# Predictions of a model fitted to DFT for possibly hypothetical materials (not first-principles results)

BaGe₀.₅Hf₀.₅O₃/La₀.₅Y₀.₅Al₀.₂₅Sc₀.₇₅O₃ heterostructure, (001) orientation, at the in-plane lattice constant of Ba₀.₅Pb₀.₅Sn₀.₅Ti₀.₅O₃ by an ML model of a dielectric-dependent hybrid + spin-orbit coupling (remark: this method failed a lab check) → conduction band offset (La₀.₅Y₀.₅Al₀.₂₅Sc₀.₇₅O₃ relative to BaHf₀.₅Ge₀.₅O₃) 0.22 eV
AlSb(001)/NbC interface by ML-r2SCAN → interface energy per unit area 1.22 J m-2
Pr₂Mn₃Sb₄O₁₂(1̄31) slab (P1̄) by ML-r2SCAN → surface energy per unit area 0.46 J m-2
Th₂CuC₂ (I4/mmm) by ML-r2SCAN → room-temperature resistivity 33.0 μΩ·cm